Neural-network predictions for known or invented materials:

We ran ML-r²SCAN on monoclinic Nb3Se4 in C2/m and found that its interband part of Im ε(ω) at a photon energy of 5 eV is 10.0.
We ran ML-r²SCAN+rVV10 on rhombohedral AuBi2Ge in R-3m and found that its hyperbolic window width is 0.000 eV.